# Predictions of a model fitted to DFT

When the (010) face of CrB-type titanium monoboride is calculated with ML-BEEF-vdW, on RPBE's structures, the ΔE_CO* (BEEF-vdW) is -3.17 eV.

When the (11-20) face of TiTaAuC in #160 is calculated with an ML model of the study of adsorption in HSE06 (starting from r2SCAN's structures), the E_ads of CO (HSE06) is -2.41 eV.

When the (113) face of La2Pt3Zn in #69 is calculated with an ML model of the study of adsorption in HSE06 (starting from r2SCAN+rVV10's structures), the hybrid-DFT (HSE06) adsorption energy for *O is -1.30 eV.

When the (11-20) face of CaPd3 in #166 is calculated with an ML model of the study of adsorption in HSE06 (starting from r2SCAN's structures), the E_ads of CO (HSE06) is -2.04 eV.

We ran an ML model of the study of adsorption in HSE06+D4 (starting from r2SCAN's structures) on the (101) surface of La2TeO6 in P21 and found that its F adsorption energy (HSE06+D4) is 0.64 eV.

We ran ML-RPBE on the (0001) face of GaAs3 in #194 and found that its H adsorption energy (RPBE) is 0.17 eV.

When the (102) face of Sr2NiScPO3 in #129 is calculated with ML-RPBE, the H adsorption energy (RPBE) is -0.26 eV.

When the (10-10) surface of LuCuO2 in P63/mmc is calculated with an ML model of the study of adsorption in HSE06 (starting from r2SCAN+rVV10's structures), the hybrid-DFT (HSE06) adsorption energy for *S is 0.63 eV.

We ran ML-r²SCAN on the (010) surface of DyZr8In7Ag2As in Amm2 and found that its DFT-r2SCAN CO adsorption energy is -2.40 eV.

When the (110) surface of Fe2TiO5 in Cmc21 is calculated with an ML model of the study of adsorption in HSE06 (starting from r2SCAN's structures), the E_ads of CO (HSE06) is -0.32 eV.

We ran ML-r²SCAN on the (-111) face of PtMoTe4 in #2 and found that its DFT-r2SCAN OH adsorption energy is 0.55 eV.

When the (11-1) face of K2ZrO2(O2) in #15 is calculated with an ML model of the study of adsorption in HSE06+D4 (starting from r2SCAN's structures), the C adsorption energy (HSE06+D4) is 4.06 eV.